crystal	space group	functional	hyperbolic window width [eV]
hexagonal ordered Sr₁.₅Ca₁.₅AgMo₇Au	P6̄m2, #187	ML-DFT-r2SCAN	0.000
Ta4CoB	P4/mcc	ML-DFT-r2SCAN	0.000
monoclinic LaMg₁₁Pd	C2/m, #12	ML-DFT-r2SCAN	0.000
orthorhombic Hf₃CuIr₂Zn₂In	Amm2, #38	ML-DFT-r2SCAN	0.000
orthorhombic Tm₃Mn	Pnma, #62	ML-DFT-r2SCAN	0.000
tetragonal HoIr₂Ge₂	P4/nmm, #129	ML-DFT-r2SCAN	0.000
tetragonal TaNbNiPd	P4mm, #99	ML-DFT-r2SCAN	0.000
tetragonal Sr₂Pd₄Sn₃P	P4̄m2, #115	ML-DFT-r2SCAN	0.000
RaLaNi2As2	P-3m1	ML-DFT-r2SCAN	0.108
tetragonal Ti₃Zn₂	I4/mmm, #139	ML-DFT-r2SCAN	0.000
tetragonal LaMn₂Al₂	P4/nmm, #129	ML-DFT-r2SCAN	0.000
BaMgZn2Si2	R3m	ML-DFT-r2SCAN	0.000